Q: What does ML-r2SCAN+rVV10 give for Ba$_{2}$InTeSe$_{5}$ (space group Cmc2$_{1}$)?
A: The DOS at the Fermi level is 0.063 per eV per atom.

Task: estimate the ML-DFT (r2SCAN) result for TiNiAs$_{2}$ (space group P4/nmm).
Answer: DOS at the Fermi level 0.43 per eV per atom

Task: estimate the ML-DFT (r2SCAN) result for Hf2As3Al3 (space group Amm2).
Answer: DOS at the Fermi level 0.28 per eV per atom

Task: estimate the ML-DFT (r2SCAN) result for NbCoIn (space group P$\bar{6}$2m).
Answer: DOS at the Fermi level 0.16 per eV per atom

Q: What does ML-DFT (r2SCAN) give for Ca5Zr10Ga14F5 (space group C2/m)?
A: The DOS at the Fermi level is 0.32 per eV per atom.

Task: estimate the ML-DFT (r2SCAN) result for K2Na3B3 (space group Cmmm).
Answer: DOS at the Fermi level 0.36 per eV per atom

Q: What does ML-DFT (r2SCAN) give for AgAuSb (space group F$\bar{4}$3m)?
A: The DOS at the Fermi level is 0.34 per eV per atom.

Q: What does ML-DFT (r2SCAN) give for TaCo$_{4}$Cu (space group P2/c)?
A: The DOS at the Fermi level is 0.8 per eV per atom.

Q: What does ML-DFT (r2SCAN) give for MoCrMn$_{2}$Fe$_{2}$Al$_{2}$ (space group P$\bar{4}$m2)?
A: The DOS at the Fermi level is 0.67 per eV per atom.

Task: estimate the ML-r2SCAN+rVV10 result for La4BiNS2 (space group Cmcm).
Answer: DOS at the Fermi level 0.50 per eV per atom

Q: What does ML-DFT (r2SCAN) give for Ca$_{6}$MgCu$_{22}$ (space group Fm$\bar{3}$m)?
A: The DOS at the Fermi level is 0.37 per eV per atom.

Task: estimate the ML-DFT (r2SCAN) result for Sr2RuSn (space group P4/mmm).
Answer: DOS at the Fermi level 0.53 per eV per atom

Task: estimate the ML-r2SCAN+rVV10 result for Sr$_{3}$Ni$_{2}$Bi$_{4}$ (space group C2/m).
Answer: DOS at the Fermi level 0.40 per eV per atom

Task: estimate the ML-DFT (r2SCAN) result for Sc$_{5}$Cu$_{4}$Ag (space group P4/mmm).
Answer: DOS at the Fermi level 0.63 per eV per atom

Task: estimate the ML-DFT (r2SCAN) result for HoY$_{2}$AlN (space group R3m).
Answer: DOS at the Fermi level 0.42 per eV per atom

Task: estimate the ML-r2SCAN+U result for CrV$_{3}$O$_{10}$ (space group P$\bar{4}$m2).
Answer: DOS at the Fermi level 0.16 per eV per atom